| crystal | symmetry | case | method | remark | result |
|---|---|---|---|---|---|
| RuAl(110)/Li2CO3(001) stack | - | - | ML-r2SCAN+rVV10 with HSE06 band edges | - | Schottky barrier Φ_n 3.80 eV |
| orthorhombic Al8Co2Rh | Immm | pair of Co_Rh and Rh_Co antisite defects, charge: 0 | ML-r2SCAN | - | formation energy of a pair of neighbouring anti-site defects -0.04 eV |
| AlxGa1−xN (x = 0.375)/In0.125Al0.1875Ga0.6875N heterojunction on a (0001) ZnO substrate | - | - | ML-HSE06+SOC | this method failed a lab check | conduction-band edge of In0.125Al0.1875Ga0.6875N above that of Al0.375Ga0.625N -0.51 eV |
| NaAuF4 | C2/c | interstitial Cu, in the growth that favours it most | ML-r2SCAN with HSE06 band edges | further charges may be stable | midgap formation energy 1.72 eV |
| Cd3CuAsS5 | Amm2 | - | ML-r2SCAN+rVV10 | without LO-TO splitting | highest optical phonon frequency at Γ 358 cm^-1 |
| Si3GeSe4 | Pm | Br on Se's site | ML-DD-RSH-CAM | further charges may be stable | donor level (0/+) above E_v 0.83 eV |
| cubic BeS | F-43m | Li substitutional on Be (Li_Be) | ML-DD-RSH-CAM | further charges may be stable | donor level (0/+) above E_v 0.23 eV |
| AlInOSe2 | Aem2 | In and Al on each other's sites, charge: 0 | ML-r2SCAN | - | formation energy of a pair of neighbouring anti-site defects 0.90 eV |
| Sc3TiRh4 | P4/mmm | - | ML-r2SCAN | - | plasma frequency 4.29 eV |
| monoclinic Na2Te3Zr | Pm | - | ML-r2SCAN | - | electronic part of the relative permittivity at the r²SCAN level 9.2 |
| amorphous Ni62Y24Ta14 | - | - | ML-r2SCAN | a learned potential made the glass | formation energy -0.20 eV per atom |
| amorphous Hf52Al43Sr5 oxide | - | - | ML-r2SCAN+rVV10 | a learned potential made the glass | density ρ 6.97 g/cc |
| rhombohedral Bi2La2S3 | R-3m | (10-110)-oriented surface | ML-RPBE | - | adsorption energy of atomic hydrogen at the GGA-RPBE level 0.21 eV |
| Cu(111)/baddeleyite-structured ZrO2(111) stack | - | - | ML-r2SCAN+rVV10 | this method failed a lab check | work of separation 0.95 J/m² |
| bilayer Mg2Sb(OH)3 | - | - | ML-r2SCAN+rVV10 | this method failed a lab check | work of separation 0.380 J/m² |
| Cr4Ni9Ag3S16 | P-43m | (100) surface | ML-RPBE | - | RPBE E_ad(OH) 0.36 eV |
| trigonal InSbSrTe | P3m1 | - | ML-r2SCAN | - | shear elastic modulus 15.9 GPa |
| bilayer NbOsS4 | - | - | ML-r2SCAN+rVV10 | this method failed a lab check | work of separation 0.370 J/m² |
| monolayer PdSe2 on Y(10-10) | - | - | ML-r2SCAN+rVV10 with HSE06 band edges | this method failed a lab check | Schottky barrier Φ_n 1.17 eV |
| tetragonal CdCu2SiTe4 | I-42m | temperature: 300 | ML-r2SCAN | - | lattice contribution to the thermal conductivity at 300 K (directional average, single isotope per element, r2SCAN + BTE) 5.0 W m⁻¹ K⁻¹ |
| amorphous Co53Hf8Si28B11 | - | - | ML-r2SCAN | a learned potential made the glass | formation energy -0.26 eV per atom |
| cubic MoSTe | P2_13 | neutral Te vacancy defect (v_Te), Te-rich | ML-r2SCAN+rVV10 | - | formation enthalpy 2.48 eV |
| monoclinic As4BGa2GeK3 | P2_1/c | - | ML-r2SCAN+rVV10 | without LO-TO splitting | highest optical phonon frequency at Γ 834 cm^-1 |
| tetragonal PdSbSr | I4_1md | (110)-oriented surface | ML-r2SCAN+rVV10 | - | surface energy γ 0.95 J/m² |
| orthorhombic B2CoTa2 | Immm | (010)-oriented surface | ML-r2SCAN | - | E_vac − E_F 4.59 eV |
| triclinic AgBr4Fe2I4Tl | P-1 | - | ML-r2SCAN+U+rVV10 | - | conduction-band effective mass 17.5 m_e |
| orthorhombic GaLa3O6 | Cmc2_1 | at 300 kelvin | ML-r2SCAN | - | lattice thermal conductivity without isotope scattering 3.4 W m⁻¹ K⁻¹ |
| Si1−xSnx (x = 0.03125)/Si1−xGex (x = 0.3125) heterojunction on a (001) Si0.75Ge0.25 substrate | - | - | ML-HSE06+SOC | this method failed a lab check | conduction-band edge of Si0.6875Ge0.3125 above that of Si0.96875Sn0.03125 0.18 eV |
| NiMnTe6 | R-3 | (0001) surface | ML-PBEsol | - | E_vac − E_F 4.79 eV |
| CuPd(110)/O-ended PtCoO2(0001) stack | - | - | ML-r2SCAN+rVV10 | this method failed a lab check | work of separation 2.81 J/m² |
| tetragonal Bi5Ca8CoSi4 | I-42d | - | ML-r2SCAN+rVV10 | - | shear elastic modulus 27.3 GPa |
| crystalline NbAlN2 on top of a-HfO2 | - | - | ML-r2SCAN | a learned potential made the glass; this method failed a lab check | metal gate effective work function 3.92 eV |